Surrogate-model predictions:

Calculations on AlP0.4375Sb0.5625/In0.25Al0.5625Ga0.1875As on InP(001) with ML-HSE06 with spin–orbit coupling (remark: this method failed a lab check) yield a CBO (In0.25Al0.5625Ga0.1875As relative to AlP0.4375Sb0.5625) of -0.1 eV.
With ML-DFT (r2SCAN), we obtain for a dilute Zr solute in Nb (Im-3m) an impurity solution energy relative to its pure element of 0.4 eV.
With ML-DFT (r2SCAN), we obtain for YCuOTe(102) (P4/nmm, #129) (from the bulk band edges) a valence band maximum below the vacuum level of 4.1 eV.
With ML-DFT (r2SCAN), we obtain for Sc3BN2 (P6_3/mmc, #194) a predicted bandgap of 0.0 eV.
Calculations on TaSi2 on Ge(001) with ML-DFT (r2SCAN) yield an interface energy per unit area of 1.6 J m⁻².
With ML-r²SCAN with HSE06 band edges, we obtain for Se on As's site in GeSiAs (Pbca) (remark: further charges may be stable) a (-1/0) defect level above the top of the valence band of 1.1 eV.
Calculations on LaSc4Fe3Sn4P (P-62m) with ML-DFT (r2SCAN) yield an α_V/3 at 300 K of 12 ppm/K.
Calculations on Br_{S} in Na2Cu4S3 (C2/m, #12) (growth conditions giving the lowest defect formation energy) with ML-r²SCAN with HSE06 band edges (remark: further charges may be stable) yield a formation energy (E_F = E_g/2) of 1.5 eV.
With ML-r²SCAN+rVV10, we obtain for SnBi2Po4 (R-3m, #166) a bulk modulus B of 34 GPa.
Calculations on amorphous Ta44Si31Sc25 oxide with ML-DFT (r2SCAN) (remark: a learned potential made the glass) yield an energy of formation per atom of -3.1 eV per atom.
With ML-r²SCAN+rVV10, we obtain for glassy 63.9HfO2–18.3Ta2O5–17.8SiO2 (mol%) (remark: a learned potential made the glass) a ΔE_form of -3.4 eV per atom.
Calculations on MgSO4(100) (F-43m, #216) with ML-DFT (r2SCAN) yield a specific surface energy of 0.4 J m⁻².